Machine-learning estimates, not calculations

Formula & Functional & Remark & Work of separation [J/m²] \\
\hline
hexagonal Cr$_{2}$AlC (0001) on hexagonal LaSeF (0001) & ML-predicted r²SCAN+rVV10 & this method failed a lab check: work of separation & 1.2 \\
α-Ti$_{3}$AlC$_{2}$ (0001) on tetragonal TaRu (110) & ML-predicted r²SCAN+rVV10 & - & 5 \\
monoclinic Co$_{2}$Al$_{9}$ (001) on matlockite-type BaHCl (101) & ML-predicted r²SCAN+rVV10 & this method failed a lab check: work of separation & 0.9 \\
orthorhombic ScSi (111) on CsCl-type HoRh (111) & ML-predicted r²SCAN+rVV10 & - & 3 \\
Ba (110)/O-terminated PtCoO$_{2}$ (0001) (delafossite type) interface & ML-predicted r²SCAN+rVV10 & this method has passed no lab check, and failed one on pairs that react & 4.2 \\
rhombohedral Ba$_{3}$Nb$_{2}$O$_{8}$ (0001) on tetragonal AcOBr (001) & ML-predicted r²SCAN+rVV10 & - & 0.1 \\
AlB2-type ThNi$_{2}$ (0001) on cementite-type Cr$_{3}$C (010) & ML-predicted r²SCAN+rVV10 & - & 5.5 \\
P6/mmm SrPd5(10-10) on P63/mmc PdTe(10-10) & ML-predicted r²SCAN+rVV10 & - & 2.2 \\
tetragonal Na$_{2}$HgO$_{2}$ (001) on trirutile-type Bi$_{2}$MgO$_{6}$ (100) & ML-predicted r²SCAN+rVV10 & - & 0.6 \\
rhombohedral LiPb (10$\bar{1}$1) on orthorhombic InGaN$_{2}$ (100) [wurtzite (11-20)] & ML-predicted r²SCAN+rVV10 & this method failed a lab check: work of separation & 1.9 \\
P-62m Pt2Ge(10-10) on P63/mmc Zr3Al3C5(0001) & ML-predicted r²SCAN+rVV10 & - & 3.4 \\
Fm-3m VH2(110) on Pnma ScAlO3(100) & ML-predicted r²SCAN+rVV10 & this method failed a lab check: work of separation & 2 \\
orthorhombic ZrPtGe (001) on hexagonal YSi$_{2}$ (11$\bar{2}$0) & ML-predicted r²SCAN+rVV10 & - & 2.8 \\
rhombohedral Ni$_{3}$C (10$\bar{1}$4) on cubic SnTe (100) & ML-predicted r²SCAN+rVV10 & this method failed a lab check: work of separation & 2.5 \\
β-Co (111) on cubic V$_{3}$Sb (100) & ML-predicted r²SCAN+rVV10 & - & 4 \\
body-centered cubic V (111) on zircon-type CaCrO$_{4}$ (101) & ML-predicted r²SCAN+rVV10 & this method failed a lab check: work of separation & 3.6 \\